Crystal; Theory; Remark; Estimated band gap energy by the Tauc method [eV]
Si-Sc-O-N glass (cation ratio Si:Sc = 85:15, N/(N+O) = 0.14); ML-r2SCAN with HSE06's shift; "a learned potential made the glass; this method failed a lab check"; 5.47
Al0.67La0.28Ta0.05Ox glass; ML-r2SCAN with HSE06's shift; "a learned potential made the glass; this method failed a lab check"; 5.77
amorphous Si51Ge45Ba4 oxide; ML-r2SCAN with HSE06's shift; "a learned potential made the glass; this method failed a lab check"; 5.51
In–Te glass (27 at.% In and 73 at.% Te); ML-r2SCAN with HSE06's shift; "a learned potential made the glass; this method failed a lab check"; 0.81
amorphous Hf48Ti28La18Ba6 oxide; ML-r2SCAN with HSE06's shift; "a learned potential made the glass; this method failed a lab check"; 4.50
Ti0.53Al0.36Hf0.11Ox glass; ML-r2SCAN with HSE06's shift; "a learned potential made the glass; this method failed a lab check"; 4.17
AlBSiOx glass (Al:B:Si = 76:14:10); ML-r2SCAN with HSE06's shift; "a learned potential made the glass; this method failed a lab check"; 5.98
As–Te–Se glass (11 at.% As, 21 at.% Te and 68 at.% Se); ML-r2SCAN with HSE06's shift; "a learned potential made the glass; this method failed a lab check"; 1.03